Surrogate-model predictions

ML-r²SCAN+U gives HfSi2O6 in C2/m a predicted band gap of 5.77 eV.
ML-r²SCAN+U predicts that the lithium nickel scandium oxide LiNi2ScO4 in Cmmm, No. 65 has a predicted band gap of 3.60 eV.
ML-DFT (r2SCAN) gives LaY3Zr2Ta2N10 in Amm2, No. 38 a predicted band gap of 0.35 eV.
ML-DFT (r2SCAN) gives the potassium titanium nitride KTi2N3 in P321, No. 150 a predicted band gap of 1.35 eV.